Neural-network predictions (not calculations).

Within ML-r2SCAN, the (10-2) face of monoclinic Ca₄TiN₄ [C2] is found to have a surface energy γ of 1.1 J/m2.

The (110) face of cubic Pd₃Ni [Fm-3m] was studied in ML-r2SCAN, where its surface energy γ equals 1.7 J/m2.

The (012) face of triclinic BaRe₂O₈·H₂O [P-1] was studied in ML-r2SCAN, where its surface energy γ equals 0.2 J/m2.

Within ML-r²SCAN+rVV10, the (102) face of tetragonal LiCd₂GaTe₄ [I-42m] is found to have a surface energy γ of 0.4 J/m2.

Within ML-r²SCAN+U+rVV10, the (10-10) face of hexagonal CuSiO₃ [P6₃/m] is found to have a surface energy γ of 0.3 J/m2.

Within ML-r2SCAN, the (001) face of monoclinic ZrO(OH)₂ [P2₁/c] is found to have a surface energy γ of 0.7 J/m2.

The (10-11) face of hexagonal PdPtSn [P-62m] was studied in ML-r2SCAN, where its surface energy γ equals 1.2 J/m2.

Within ML-r2SCAN, the (11-21) face of hexagonal W₂Mo₆OsC₉ [P-62m] is found to have a surface energy γ of 3.6 J/m2.